Surrogate-model predictions

ferroelectric orthorhombic HfO2, Mn replacing a Hf atom next to Si replacing a Hf atom by estimated HSE06 → binding energy of the -1 complex 0.37 eV
3C-SiC, scandium replacing a carbon atom next to a nickel atom at an interstitial site by ML-predicted HSE06 → charge-conserving binding energy for Sc_C(+1) + Ni_i(0) → Sc_C–Ni_i(+1) 1.29 eV
HfZrO4 (Pc), Y_Hf-V_Zr pair, an ordered alloy by ML-estimated HSE06 → charge-neutral pair binding energy 0.93 eV
β-Ga2O3, H_i defect with Fe at an interstitial site as its nearest neighbour by ML-HSE06 → binding energy evaluated at the host's own trapped hole's level -0.6 eV
bixbyite In2O3 (Ia-3), nearest-neighbor pair of an O interstitial and Be on the In site by ML-predicted HSE06 → pair binding energy (Be_In(0) + O_i(+1) → Be_In–O_i(+1)) 1.77 eV
hafnon, HfSiO4, In_Si-P_Hf pair by ML-HSE06 → energy released by the reaction In_Si(+1) + P_Hf(+1) → In_Si–P_Hf(+2) 0.82 eV
germanium, interstitial nickel beside tellurium on the germanium site by estimated HSE06 → complex binding energy with E_F at the conduction band's bottom -0.01 eV
wurtzite AlN (P63mc), As_N substitutional defect and the C_Al substitutional defect on neighbouring sites by surrogate HSE06 → binding energy (positive if they attract) (As_N(0) + C_Al(+1) → As_N–C_Al(+1)) 1.99 eV
θ-Al2O3, single Sc atom replacing Al next to Mg substituting for Al by surrogate HSE06 → energy released by the reaction Mg_Al(+1) + Sc_Al(0) → Mg_Al–Sc_Al(+1) 0.22 eV
α-quartz SiO2, V_Si-Be_i pair by ML-estimated HSE06 → pair binding energy for a Fermi level at the valence band's top 1.32 eV
monoclinic ZrO2 (P21/c), Na interstitial next to a single Nb atom replacing Zr by surrogate HSE06 → charge-neutral pair binding energy 1.15 eV
wurtzite GaN, Hf on Ga's site next to Sc on Ga's site by ML-predicted HSE06 → charge-neutral pair binding energy 0.1 eV